# Properties predicted by machine learning for known or invented materials

Calculations on Rb2CdSb(SeH)Se3 (P-1) with ML-r2SCAN and r2SCAN+rVV10 yield an electronic contribution to the dielectric constant of 4.8.
Calculations on Cr3Rh3S8 (P-1) with ML-DFT-r2SCAN yield an average linear thermal expansion coefficient at room temperature of 9 ppm/K.
Calculations on the (211) surface of Ta2Nb3Re5 (P4/mmm) with ML-DFT-r2SCAN yield a work function Φ of 4.1 eV.
Calculations on amorphous La36N31Mo16H17 at 2.798 g/cm³ with ML-r2SCAN+rVV10 (remark: a learned potential made the glass) yield a tensile modulus of 118 GPa.
With ML-DFT-r2SCAN, we obtain for Be3N2 (Ia-3) an ε(0) of 10.
With ML-DFT-PBEsol, we obtain for the (112) surface of ZrVIn (P4/nmm) a surface energy per unit area of 1.7 J/m2.
With ML-r2SCAN+rVV10 with HSE06 band edges, we obtain for the Cu(111)/InTaO4(010) (wolframite type) interface an E_c − E_F at the interface of 2.0 eV.
With ML-r2SCAN+rVV10 with HSE06 band edges, we obtain for the M'-GdTaO4(001)/trigonal HfS2(0001) heterojunction (remark: 4f levels left out) a band offset VBM(GdTaO4) − VBM(HfS2) of -1.6 eV.
With ML-DFT-r2SCAN, we obtain for KLi6BiO6 (R-3m) an electron band mass of 0.6 m_e.
With ML-DFT-r2SCAN, we obtain for Lu4AlSiO9 (C2/m) (remark: without LO-TO splitting) a top zone-centre optical mode of 899 1/cm.
Calculations on the amorphous La2O3–GaN interface with ML-r2SCAN with hybrid band edges (remark: a learned potential made the glass; this method failed a lab check) yield a conduction band discontinuity (barrier for electrons) of 1.7 eV.
Calculations on cubic LaRu2(111)/tetragonal Cu2CdSiTe4(110) with ML-r2SCAN+rVV10 with HSE06 band edges (remark: this method failed a lab check) yield an E_c − E_F at the interface of 0.5 eV.
With ML-r2SCAN+rVV10 with HSE06 band edges, we obtain for O vacancy in Sr3MoO6 (P1) (in the growth that favours it most) (remark: further charges may be stable) an energy of defect formation with the Fermi level at the gap centre of -1.4 eV.
Calculations on the Mo–O exchange defect in CrMo2BO6 (Pnma) (charge: 0) with ML-r2SCAN+U yield a defect formation energy E_form of a closely spaced antisite pair of 10.9 eV.
With ML-r2SCAN with HSE06's shift, we obtain for amorphous Al68Ag27P5 oxide (remark: a learned potential made the glass; this method failed a lab check) a predicted Tauc optical gap of 3.9 eV.
Calculations on Fe6Au2H (Fm-3m) with ML-DFT-r2SCAN yield an E_f of 0.1 eV atom⁻¹.